Estimates for ideal, clean interfaces

P6_3mc MgTe(11-20) on top of I4/mmm KrF2(101)
functional: ML-r²SCAN+rVV10
W_sep: 3.71 J m-2

I4/mcm Ni2B(110) on top of Pm-3n Mo3Si(111)
functional: ML-r²SCAN+rVV10
W_sep: 5.65 J m-2

R-3m KLuS2(10-14) on top of P-4m2 AlInAs2(100) [zincblende (110)]
functional: ML-r²SCAN+rVV10
W_sep: 0.61 J m-2

Fd-3m Y2Ti2O7(110) on top of Fm-3m PbF2(110)
functional: ML-r²SCAN+rVV10
W_sep: 0.71 J m-2

Fm-3m Au(111) on top of I4/mcm Cr5B3(112)
functional: ML-r²SCAN+rVV10
W_sep: 3.33 J m-2

P6_3/mmc Ti2AlC(0001) on top of Fd-3m YRh2(100)
functional: ML-r²SCAN+rVV10
W_sep: 4.21 J m-2

I4_1md NbP(101) on top of P6_3/mmc Ti3Al(0001)
functional: ML-r²SCAN+rVV10
W_sep: 4.15 J m-2

I4/m Ti4O5(101) on Pnnm OsSb2(010)
functional: ML-r²SCAN+rVV10
remark: this method failed a lab check: work of separation
W_sep: 2.46 J m-2

P4/nmm LaSF(001) on I4/mmm Ca4Sb2O(001)
functional: ML-r²SCAN+rVV10
W_sep: 0.46 J m-2

Pm-3m PrB6(111) on top of R-3c Ni3C(01-12)
functional: ML-r²SCAN+rVV10
W_sep: 3.16 J m-2

Pnma SrZnO2(001) on top of P2_1/c Ag2SiS3(10-1)
functional: ML-r²SCAN+rVV10
W_sep: 0.96 J m-2

P63/mmc Ta4AlC3(0001) on Pm-3m HfIr3(100)
functional: ML-r²SCAN+rVV10
W_sep: 6.84 J m-2